{"compound": "Li4RbSe3O12", "space_group": "Immm", "method": "ML-r²SCAN shifted to the HSE06 gap", "birefringence at long wavelengths": 0.069}
{"compound": "BaSeN", "space_group": "Immm", "method": "ML-r²SCAN+rVV10 shifted to the HSE06 gap", "birefringence at long wavelengths": 0.256}
{"compound": "InO(OH)", "space_group": "Pmn21", "method": "ML-r²SCAN shifted to the HSE06 gap", "birefringence at long wavelengths": 0.028}
{"compound": "Ge3MoO6", "space_group": "P312", "method": "ML-r²SCAN+U shifted to the HSE06 gap", "birefringence at long wavelengths": 0.088}